Surrogate-model predictions

{"compound": "zinc-blende SiC", "system": "extra, interstitial Na atom beside substitutional Al on the C sublattice", "method": "surrogate HSE06", "association energy for Al_C(+1) + Na_i(+1) → Al_C–Na_i(+2) [eV]": 0.14}
{"compound": "HfZrO4", "space_group": "Pc", "system": "Mg at a Zr site next to a N_i interstitial, an ordered alloy", "method": "estimated HSE06", "binding energy of the neutral pair [eV]": 3.95}